Machine-learning estimates, not calculations

estimated r2SCAN+rVV10 run on P6422 TaSi2(10-11) on P-31m Ta2N(10-10) finished: interfacial work of separation = 3.73 J/m2
estimated r2SCAN+rVV10 run on brookite-type TiO2(110)–Pt(001) interface (remark: this method failed a lab check: a work of adhesion's change between two substrates) finished: interfacial work of separation = 1.07 J/m2
estimated r2SCAN+rVV10 run on Cmcm CrB(010) on P4mm BaTiO3(110) (remark: this method failed a lab check: work of separation) finished: interfacial work of separation = 1.74 J/m2
estimated r2SCAN+rVV10 run on ThNi2(0001) covered by TiAl(101) finished: interfacial work of separation = 4.07 J/m2
estimated r2SCAN+rVV10 run on Pd2Si(11−21)–Li(110) interface (remark: this method has passed no lab check, and failed one on pairs that react) finished: interfacial work of separation = 2.29 J/m2
estimated r2SCAN+rVV10 run on NaYS2(10-14) covered by Ta(110) (remark: this method failed a lab check: work of separation) finished: interfacial work of separation = 1.43 J/m2
estimated r2SCAN+rVV10 run on KBr(100) covered by ZrRh3(111) (remark: this method failed a lab check: work of separation) finished: interfacial work of separation = 0.68 J/m2
estimated r2SCAN+rVV10 run on TaGe2(10-11) covered by Ta2C(0001) finished: interfacial work of separation = 4.23 J/m2